A fitted model's guesses

ML-r²SCAN+D3 gives amorphous Ge38Si28Ga6Se28 (remark: a learned potential made the glass) a formation energy of -0.14 eV/atom.

ML-r2SCAN predicts that amorphous Si75Pt25 oxynitride with 12% N (remark: a learned potential made the glass) has a formation energy of -2.41 eV/atom.